Within ML-DFT-r2SCAN, the (001) surface of NaTiF5 (Imma) is found to have a surface formation energy of 0.2 J/m2. Within ML-DFT-HSE06, K4Ba2CaH2F8 (Cmc21) is found to have an ε∞ of 2.1. melt-quenched amorphous 76MgO-24BaO (mol%) was studied in ML-r2SCAN+rVV10 (remark: a learned potential made the glass), where its tensile modulus equals 81 GPa. β-Ga2O3(-201) contacted by PtZn was studied in ML-DFT-r2SCAN, where its energy per unit interface area equals 1.4 J/m2. K3Ce2NpN6 (C2/m) (temperature: 300) was studied in ML-DFT-r2SCAN, where its r2SCAN-BTE orientationally averaged lattice thermal conductivity at 300 K in the isotopically pure limit equals 5 W/(m K). Within ML-r2SCAN+U, CuCsCl3 (I4_1/amd) is found to have an E_form of -1.4 eV/atom. melt-quenched amorphous S20Te80 was studied in ML-r2SCAN+rVV10 (remark: a learned potential made the glass), where its formation energy relative to the pure elements equals 0.1 eV/atom. Within ML-r2SCAN+rVV10, ScGeSb (P4/nmm) is found to have a bulk modulus K of 80 GPa. Li9Nb2Ag3Sb6Rh4O32 (P-1) was studied in ML-DFT-HSE06, where its ε∞ equals 4.3. Ge(001) contacted by Pd3B was studied in ML-DFT-r2SCAN, where its energy per unit interface area equals 0.1 J/m2. Within ML-DFT-r2SCAN, amorphous W62Zr27Ti11 (remark: a learned potential made the glass; the modulus is about 15% above a fully relaxed glass's) is found to have a tensile modulus of 132 GPa. Within ML-r2SCAN with HSE06 band edges, the point defect Sb_Ge in NaGeSbO5 (C2/c) (growth conditions most conducive to defect formation) (remark: further charges may be stable) is found to have a formation energy (EF = Eg/2) of -0.3 eV. Y2(C3H2O6)3·6H2O (R32) was studied in ML-r2SCAN+rVV10, where its E_form equals -1.4 eV/atom. CuNi14Mo3Ru2 (P4/mmm) was studied in ML-DFT-PBEsol, where its bulk modulus K equals 252 GPa. The (110) surface of KHf2S4 (Pnma) was studied in ML-r2SCAN+rVV10, where its work function equals 3.3 eV. Within ML-r2SCAN+rVV10, Ag2MgSiS4 (I-42m) is found to have an E_form of -0.8 eV/atom. melt-quenched amorphous Si18S46Se36 was studied in ML-r2SCAN with HSE06's shift (remark: a learned potential made the glass; this method failed a lab check), where its estimated Tauc gap equals 2.1 eV. melt-quenched amorphous 56.8ZrO2-29.5SiO2-13.6In2O3 (mol%) was studied in ML-DFT-r2SCAN (remark: a learned potential made the glass), where its static relative permittivity equals 15. Within ML-r2SCAN+rVV10, C13H14BrNO4 (C2) is found to have a bulk modulus K of 13 GPa. the a-TbO1.09N0.27/GaN interface was studied in ML-r2SCAN with hybrid band edges (remark: a learned potential made the glass; this method failed a lab check; 4f levels left out), where its conduction band offset of Tb1O1.09N0.27 with respect to GaN equals 0.9 eV. Within ML-r2SCAN+U, CuZnO2 (Cmme) is found to have a rigidity modulus of 44 GPa. Li on Zn's site in Ag2ZnSiSe2S2 (C2) was studied in ML-r2SCAN with HSE06 band edges (remark: further charges may be stable), where its ε(0/-1) − Ev equals 0.1 eV. The (001) surface of MgAl2Se4 (Pnma) (from the bulk band edges) was studied in ML-DFT-HSE06, where its valence band maximum below the vacuum level equals 6.9 eV. melt-quenched amorphous Ge16S18Te56Se10 was studied in ML-r2SCAN+D3 (remark: a learned potential made the glass), where its energy of formation (E_form) equals 0.0 eV/atom. Within an ML model of a dielectric-dependent hybrid + SOC, the NaNbO3/KNbxSb1−xO3 (x = 0.25) heterojunction on a (001) La0.5Bi0.5Al0.25Sc0.75O3 substrate (remark: this method failed a lab check) is found to have a valence band offset of NaNbO3 with respect to KNb0.25Sb0.75O3 of 0.4 eV. Within ML-r2SCAN+rVV10, the Au(100)/1L TiS3 junction is found to have a Wad (unrelaxed) of 0.7 J/m2. Ag(001) on LaPO4(001) (monazite structure) was studied in ML-r2SCAN+rVV10 (remark: this method failed a lab check), where its work of separation equals 0.6 J/m2. Within ML-DFT-r2SCAN, CdBe3Se4 (Pmn2_1) is found to have an estimated band gap Eg of 3.2 eV. Within ML-r2SCAN+rVV10 with HSE06 band edges, Cu(111) on a La2O3(0001) substrate is found to have an n-type Schottky barrier of 2.3 eV. a R-3 NaBiO3(0001)/C2/m SrBi2O4(100) stack was studied in ML-r2SCAN+rVV10 (remark: this method failed a lab check), where its work of separation equals 0.4 J/m2. Within ML-DFT-r2SCAN, the (101) surface of MnRu3Si8 (P4/mmm) is found to have a work function of 4.9 eV. Within ML-r2SCAN+rVV10, Sr3Sn4S5 (R-3m) is found to have an E_form of -1.4 eV/atom.